Surrogate-model predictions

compound  symmetry  system  method  remark  result
wurtzite AlN  P63mc  Y on Al's site next to interstitial Li  ML-estimated HSE06  -  complex binding energy (E_F at the CBM, positive = bound) 0.78 eV
InGaZnO₄ (IGZO)  P2/m  calcium-vacancy pair (Ca_Ga–V_Ga), an ordered alloy  surrogate HSE06  -  complex binding energy (E_F at midgap, positive = bound) 0.75 eV
Si (silicon)  -  nitrogen-sodium pair (N_Si–Naᵢ)  ML-HSE06  shallow levels aren't counted  (+1/0) defect level above the top of the valence band 0.07 eV
bixbyite indium oxide  Ia-3  aluminum-silicon pair (Al_In–Si_O)  ML-estimated HSE06  -  complex binding energy (Al_In (q = 0) + Si_O (q = +6) → (Al_In-Si_O) (q = +6), positive = bound) 1.51 eV
InP (indium phosphide)  -  barium-yttrium pair (Ba_In–Y_In)  ML-HSE06  -  complex binding energy (neutral defects, positive = bound) 0.04 eV
HfZrO₄ (HZO)  Pc  carbon-iron pair (C_Hf–Fe_Zr), an ordered alloy  ML-estimated HSE06  shallow levels aren't counted  (−4/−6) defect level above the top of the valence band 5.24 eV
Si₃N₄ (silicon nitride)  P6₃/m  iron hopping between interstitial positions, β-phase, q = +2  surrogate HSE06  -  migration barrier 0.3 eV
GaN (gallium nitride)  -  scandium-silicon pair (Sc_Ga–Si_N)  ML-predicted HSE06  shallow levels aren't counted  (+1/0) defect level above the top of the valence band 1.15 eV
HfO₂ (hafnium oxide)  P2₁/c  iron hopping between interstitial positions, monoclinic, q = 0  ML-r²SCAN  -  migration barrier 2.28 eV
diamond-cubic Ge  Fd-3m  B on Ge's site next to O on Ge's site  ML-estimated HSE06  -  complex binding energy (B_Ge (q = -1) + O_Ge (q = +1) → (B_Ge-O_Ge) (q = 0), positive = bound) 0.4 eV
BeO (beryllium oxide)  P6₃mc  germanium hopping between interstitial positions, wurtzite, q = +4  surrogate HSE06  -  migration barrier 2.65 eV
α-quartz silica  -  beryllium-vacancy pair (Be_Si–V_O)  ML-predicted HSE06  shallow levels aren't counted  (+1/0) defect level above the top of the valence band 1.7 eV
corundum (alumina)  -  iron-titanium pair (Fe_Al–Ti_Al)  ML-estimated HSE06  -  complex binding energy (neutral defects, positive = bound) 0.62 eV
rhombohedral LaAlO3  R-3c  Hf on Al's site next to P on O's site  ML-HSE06  -  complex binding energy (neutral defects, positive = bound) 3.24 eV
SrTiO₃ (strontium titanate)  I4/mcm  fluorine hopping between interstitial positions, tetragonal, q = +1  estimated r²SCAN  -  migration barrier 1.73 eV
anatase (titanium dioxide)  -  iron-sodium pair (Fe_Ti–Na_Ti)  ML-predicted HSE06  -  complex binding energy (Fe_Ti (q = 0) + Na_Ti (q = -1) → (Fe_Ti-Na_Ti) (q = -1), positive = bound) 0.43 eV
hafnon (hafnium silicate)  -  lutetium-phosphorus pair (Lu_Si–P_O)  estimated HSE06  shallow levels aren't counted  acceptor ionization energy (0/−1) 3.59 eV
4H-silicon carbide  -  arsenic-scandium pair (As_C–Sc_Si)  ML-HSE06  -  complex binding energy (neutral defects, positive = bound) 3.24 eV
monoclinic zirconia  P2₁/c  gallium-hafnium pair (Ga_O–Hf_Zr)  ML-estimated HSE06  shallow levels aren't counted  (+1/0) defect level above the top of the valence band 2.9 eV
α-SnO  P4/nmm  Al on Sn's site next to Be on Sn's site  ML-HSE06  shallow levels aren't counted  (+1/0) defect level above the top of the valence band 0.24 eV
Ga2O3  C2/m  W migration by the interstitial mechanism, β-phase, charge +3  ML-predicted HSE06  -  migration barrier 1.46 eV
GaP (gallium phosphide)  -  fluorine-magnesium pair (F_P–Mg_Ga)  ML-estimated HSE06  shallow levels aren't counted  (0/−1) defect level below the bottom of the conduction band 0.77 eV
zinc-blende GaAs  F-43m  Br on As's site next to Si on As's site  estimated HSE06  shallow levels aren't counted  (+1/−1) defect level below the bottom of the conduction band 0.09 eV
ZrSiO₄ (zirconium silicate)  I4₁/amd  tin hopping between interstitial positions, zircon-type, q = 0  ML-estimated r²SCAN  -  migration barrier 0.49 eV
GaSb (gallium antimonide)  -  carbon-titanium pair (C_Ga–Ti_Ga)  ML-estimated HSE06  -  complex binding energy (C_Ga (q = +1) + Ti_Ga (q = +1) → (C_Ga-Ti_Ga) (q = +2), positive = bound) -0.11 eV
hexagonal La2O3  P-3m1  interstitial Co next to interstitial K  ML-predicted HSE06  shallow levels aren't counted  (+3/+2) defect level above the top of the valence band 2.28 eV
sinoite (disilicon dinitride oxide)  -  indium-vacancy pair (In_Si–V_Si)  ML-HSE06  shallow levels aren't counted  acceptor ionization energy (0/−1) 2.04 eV
Y₂O₃ (yttrium oxide)  Ia-3  nitrogen hopping between interstitial positions, bixbyite, q = -1  surrogate HSE06  -  migration barrier 1.57 eV
fluorite calcium fluoride  -  phosphorus-tin pair (P_Ca–Sn_Ca)  ML-HSE06  -  complex binding energy (P_Ca (q = -1) + Sn_Ca (q = 0) → (P_Ca-Sn_Ca) (q = -1), positive = bound) 1.65 eV
ZnO (zinc oxide)  -  sulfur-oxygen pair (S_O–Oᵢ)  ML-HSE06  shallow levels aren't counted  (+3/+2) defect level above the top of the valence band 0.42 eV
AlAs (aluminum arsenide)  -  zinc hopping between interstitial positions, q = 0  ML-estimated r²SCAN  -  migration barrier 0.85 eV
c-boron arsenide  -  rhenium-vacancy pair (Re_B–V_B)  estimated HSE06  -  complex binding energy (Re_B (q = 0) + V_B (q = -2) → (Re_B-V_B) (q = -2), positive = bound) 1.68 eV